Surrogate-model predictions

| Formula | Method | Remark | Ideal work of separation [J m-2] |
|---|---|---|---|
| Pt(111) bonded to Ti-terminated 211 MAX-structured Ti2SnC(0001) | surrogate r²SCAN+rVV10 | this method has passed no lab check, and failed one on pairs that react | 6.09 |
| ThP(100) on a TiSe2(0001) substrate | surrogate r²SCAN+rVV10 | - | 1.22 |
| Ti2AlC(0001) on an YCuS2(100) substrate | surrogate r²SCAN+rVV10 | this method failed a lab check: work of separation | 2.2 |
| CuInSe2(101) on a MgH2(110) substrate | surrogate r²SCAN+rVV10 | - | 0.87 |
| Fd-3m ScNi2(100) on F-43m YPtSb(110) | surrogate r²SCAN+rVV10 | this method failed a lab check: work of separation | 2.49 |
| Zn(0001) on a HfMo2(100) substrate | surrogate r²SCAN+rVV10 | - | 3.37 |
| ZrCl2(0001) on a ZnWO4(110) substrate | surrogate r²SCAN+rVV10 | - | 0.33 |
| Pd7Se4(010) on a Cs2S(100) substrate | surrogate r²SCAN+rVV10 | this method failed a lab check: work of separation | 0.72 |